# Output of a DFT surrogate for known or invented materials (not simulated directly)

cubic Ga6 Rh7 Y4 (space group Im3̄m, No. 229)
functional: ML-r²SCAN
energy of formation: -0.9 eV/atom